Surrogate-model predictions

We ran ML-r2SCAN+rVV10 on Fd-3m LuRh<sub>2</sub>(100) on top of Cmcm ScGe(111) and found that its ideal work of separation is 3.19 J m-2.